Estimates for ideal, clean interfaces

| Compound | Method | Remark | Work of separation [J/m²] |
|---|---|---|---|
| BaNb4O6(100) on a Co2MnGe(100) substrate | ML-predicted r2SCAN+rVV10 | - | 3.97 |
| PrB6(111) on a TmAu(111) substrate | ML-predicted r2SCAN+rVV10 | - | 2.1 |
| MnPt(101) on an InSbS3(001) substrate | ML-predicted r2SCAN+rVV10 | this method failed a lab check: work of separation | 1.37 |
| Os(0001) deposited on Sr-terminated SrMoO3(001) | ML-predicted r2SCAN+rVV10 | this method has passed no lab check, and failed one on pairs that react | 1.44 |
| NbC(100) on a Ti2AlN(10-10) substrate | ML-predicted r2SCAN+rVV10 | - | 1.72 |
| Lu(0001) on a Fe3O4(100) substrate | ML-predicted r2SCAN+rVV10 | - | 3.5 |
| Cmmm Ta5B6(010) on P63/mmc Ti2AlC(0001) | ML-predicted r2SCAN+rVV10 | - | 5.72 |
| Bi2Ir2O7(110) on an InP(110) substrate | ML-predicted r2SCAN+rVV10 | this method failed a lab check: work of separation | 1.67 |
| NiGe(101) on a ScS(100) substrate | ML-predicted r2SCAN+rVV10 | - | 1.63 |
| tetragonal MoO2(001) on a Nb3Se4(11-20) substrate | ML-predicted r2SCAN+rVV10 | - | 1.08 |
| Pa(110) on a Bi2TeO5(100) substrate | ML-predicted r2SCAN+rVV10 | this method failed a lab check: work of separation | 4.81 |
| Ce(111) deposited on KBr(001) | ML-predicted r2SCAN+rVV10 | this method failed a lab check: a work of adhesion's change between two substrates | 0.43 |